Surrogate-model predictions

| Formula | Method | Remark | Result |
|---|---|---|---|
| Co2B(110) on top of TiSi2(010) (Cmcm) | ML-predicted r2SCAN+rVV10 | - | work of separation (WoS) 4.89 J/m² |
| Ti(0001) on top of ZnTe(111)B | ML-predicted r2SCAN+rVV10 | this method failed a lab check: work of separation | work of separation (WoS) 2.21 J/m² |
| TiH2(101) on top of PrPt2(100) | ML-predicted r2SCAN+rVV10 | - | work of separation (WoS) 2.46 J/m² |
| ScB2(11-20) on top of Ag2ZnSnS4(001) | ML-predicted r2SCAN+rVV10 | this method failed a lab check: work of separation | work of separation (WoS) 1.72 J/m² |
| I4/mmm TiAl3(001) on I41/amd Sn(110) | ML-predicted r2SCAN+rVV10 | - | work of separation (WoS) 2.16 J/m² |
| TiB2(0001) on top of MgCl2(0001) | ML-predicted r2SCAN+rVV10 | this method failed a lab check: work of separation | work of separation (WoS) 0.35 J/m² |
| I-42d CuAlS2(101) on F-43m LiZnP(110) | ML-predicted r2SCAN+rVV10 | - | work of separation (WoS) 0.99 J/m² |
| InGaN2(010) [wurtzite (10-10)] on top of Ba4Sb2O(001) | ML-predicted r2SCAN+rVV10 | - | work of separation (WoS) 1.68 J/m² |
| Fm-3m Au(100) on Fm-3m CaO(100) | ML-predicted r2SCAN+rVV10 | this method failed a lab check: work of separation | work of separation (WoS) 0.9 J/m² |
| FeB(001) on top of Ti8C5(0001) | ML-predicted r2SCAN+rVV10 | - | work of separation (WoS) 4.92 J/m² |
| P21/m ZrTe3(001) on I4/mmm Ba3In2O6(001) | ML-predicted r2SCAN+rVV10 | this method failed a lab check: work of separation | work of separation (WoS) 0.35 J/m² |
| CoGa3(111) on top of Au(110) | ML-predicted r2SCAN+rVV10 | - | work of separation (WoS) 2.37 J/m² |
| interface between W(110) and BaO-ended BaZrO3(001) | ML-predicted r2SCAN+rVV10 | this method failed a lab check: a work of adhesion's change between two substrates | interfacial cleavage energy 1.04 J/m² |
| ScPt3(100) on top of FeB(110) | ML-predicted r2SCAN+rVV10 | - | work of separation (WoS) 3.49 J/m² |
| c-BN(110) on top of SiO2(100) (I-42d) | ML-predicted r2SCAN+rVV10 | - | work of separation (WoS) 1.29 J/m² |
| Ir2Si(001) on top of Th2N2Te(102) | ML-predicted r2SCAN+rVV10 | this method failed a lab check: work of separation | work of separation (WoS) 1.81 J/m² |
| TbAs(100) on top of LaOBr(001) | ML-predicted r2SCAN+rVV10 | this method failed a lab check: work of separation | work of separation (WoS) 0.6 J/m² |
| Pm-3m LaSn3(111) on I4/mmm TaNi2(110) | ML-predicted r2SCAN+rVV10 | - | work of separation (WoS) 2.79 J/m² |
| interface between Nb(110) and N-ended Ti3AlN(111) | ML-predicted r2SCAN+rVV10 | this method has passed no lab check, and failed one on pairs that react | interfacial cleavage energy 4.44 J/m² |
| LaSn3(100) on top of Cu(111) | ML-predicted r2SCAN+rVV10 | - | work of separation (WoS) 2.21 J/m² |
| GeS(001) on top of BaSe(100) | ML-predicted r2SCAN+rVV10 | - | work of separation (WoS) 0.31 J/m² |
| Pd4Se(100) on top of CsS(101) | ML-predicted r2SCAN+rVV10 | this method failed a lab check: work of separation | work of separation (WoS) 1.29 J/m² |
| BaZrO3(110) on top of BeS(110) | ML-predicted r2SCAN+rVV10 | - | work of separation (WoS) 1.46 J/m² |
| TaTe2(20-1) on top of SrZn2P2(0001) | ML-predicted r2SCAN+rVV10 | this method failed a lab check: work of separation | work of separation (WoS) 0.45 J/m² |